* amorphous (Ti₀.₄₅Zr₀.₃₁Hf₀.₂₄)O₂: ML-r2SCAN+rVV10 (remark: a learned potential made the glass) density 5.85 g/cm³
* Y4Pa8Se3S21 [P21/c]: ML-r2SCAN energy of formation -2.01 eV/atom
* Al(111) in contact with AlF₃(101̄0): ML-r2SCAN+rVV10 with HSE06 band edges electron barrier 1.97 eV
* anti-ThCr2Si2-type Gd₂BiO₂(001) on top of tetragonal In₂S₃(001): ML-r2SCAN+rVV10 with HSE06 band edges (remark: this method failed a lab check; 4f levels left out) electron barrier -0.22 eV
* CdF₂·2H₂O [C222₁]: ML-r2SCAN mean electron mass 0.47 m_e
* Ge₃CO₄ [C2/c]: ML-r2SCAN electronic permittivity by r2SCAN 3.78
* La₄MgIn₂Ge [P6₃mc]: ML-r2SCAN bulk modulus 46.7 GPa
* Ca₂Mg₂As₂Se [R3̄m]: ML-r2SCAN electronic permittivity by r2SCAN 6.68
* orthorhombic V₆Si₅(010) on top of trigonal Ag₂BaS₂(0001): ML-r2SCAN+rVV10 with HSE06 band edges (remark: this method failed a lab check) electron barrier 0.16 eV
* crystalline Pt₃W on top of ZrO₂: ML-r2SCAN (remark: a learned potential made the glass) unrelaxed work of separation 2.52 J/m²
* Ga7ReNb8O28 [P2]: ML-r2SCAN energy of formation -2.42 eV/atom
* Ni2Fe [I4/mmm], (112) surface: an ML model of the study of adsorption in HSE06 (starting from r2SCAN's structures) adsorption energy of H by HSE06 -0.69 eV
* HfBe2In [I4/mmm], (110) surface: ML-r2SCAN work function 4.27 eV
* β-In0.25Ga1.75O3/β-Al1.25In0.5Ga0.25O3 on β-In0.5Ga1.5O3(010): an ML model of a dielectric-dependent hybrid with spin–orbit coupling (remark: this method failed a lab check) hole barrier from the first layer into the second 0.14 eV
* Fe₂Sb₃O₁₀Cl [C2]: ML-r2SCAN shear modulus 48.2 GPa
* cubic KZnF₃(100) grown on anosovite-type Ta₃N₅(001): ML-r2SCAN+rVV10 (remark: this method failed a lab check) work of separation 1.78 J/m²
* La₂CuScO₆ [P2₁/c]: ML-r2SCAN+U bulk modulus 164 GPa
* CaWGe [Cmmm]: ML-r2SCAN phonon-limited resistivity at 300 K 44.9 μΩ cm
* R-3m Pt3Te4(0001) on I-42d AgGaSe2(110): ML-r2SCAN+rVV10 (remark: this method failed a lab check) work of separation 0.32 J/m²
* LaAlₓSc₁₋ₓO₃ (x = 0.25)/PbHfO₃ interface, strained to SrHfO₃ (001): an ML model of a dielectric-dependent hybrid with spin–orbit coupling (remark: this method failed a lab check) hole barrier from the first layer into the second -0.80 eV
* ZnCr4HgS8 [P2/m]: ML-r2SCAN+rVV10 mean electron mass 0.95 m_e
* trigonal SrMg₂N₂(0001) grown on wurtzite-stannite Cu₂CdSiS₄(110): ML-r2SCAN+rVV10 with HSE06 band edges valence offset (film less substrate) 0.36 eV
* InAs covered by NdBO₃: ML-r2SCAN with hybrid band edges (remark: a learned potential made the glass; this method failed a lab check; 4f levels left out) electron barrier 3.98 eV
* GdMn₂O₄Cl [P4/mmm], (114) facet, from the bulk band edges: ML-HSE06 ionization energy 6.45 eV